Crystal	Space group	Theory	Daylight through a 10 nm film [%]
YMnZn	P6̄2m	ML-r²SCAN	30.0